Estimates for ideal, clean interfaces

- Fd-3m LaRu2(111) on I4/mmm Sr3Ti2O7(001): estimated r²SCAN+rVV10 (remark: this method failed a lab check: work of separation) work of separation 1.18 J/m2
- monoclinic NdS₂(100) on a tetragonal PrOCl(001) substrate: estimated r²SCAN+rVV10 work of separation 0.92 J/m2
- orthorhombic SrSn(010) on a monoclinic ZrS₃(001) substrate: estimated r²SCAN+rVV10 (remark: this method failed a lab check: work of separation) work of separation 0.85 J/m2
- cubic V₃Si(110) on a cubic Laves phase MgCu₂(100) substrate: estimated r²SCAN+rVV10 work of separation 3.66 J/m2
- anticotunnite Cs₂S(100) on a cubic GaP(100) substrate: estimated r²SCAN+rVV10 work of separation 0.76 J/m2
- Im-3m Mo(100) on I4/mcm Mo2B(101): estimated r²SCAN+rVV10 work of separation 5.59 J/m2
- rock-salt NbN(100) on an orthorhombic V₂B₃(010) substrate: estimated r²SCAN+rVV10 work of separation 5.9 J/m2
- trirutile-type Bi₂MgO₆(110) on a rhombohedral AlF₃(101̄4) substrate: estimated r²SCAN+rVV10 work of separation 1.32 J/m2